Estimated by a model fitted to DFT

[surrogate r2SCAN+rVV10] ZrRh3(110) [Pm-3m] on top of YGe(001) [Cmcm]: work of separation = 3.9 J/m²
[surrogate r2SCAN+rVV10] KGa3(112) [I-4m2] on top of BaZnO2(01-12) [P3_121]: work of separation = 0.9 J/m²